C8H12CdN6O4S2 (P21/c); ML-r²SCAN+rVV10; effective hole mass 6.4 m_e
amorphous Al0.75Si0.25O1.438N0.125; ML-r²SCAN (remark: a learned potential made the glass); formation energy per atom (ΔE_f) -2.89 eV atom⁻¹
Rh(100) on a Bi2O2Se(103) substrate; ML-r²SCAN+rVV10 with HSE06 band edges (remark: this method failed a lab check); Φ_Bn -0.28 eV
HgK2SiTe4 (Pmn21), tellurium-site vacancy (V_Te), Δμ at the growth limit of lowest defect ΔH_f; ML-r²SCAN with HSE06 band edges (remark: further charges may be stable); defect formation energy at mid-gap 1.11 eV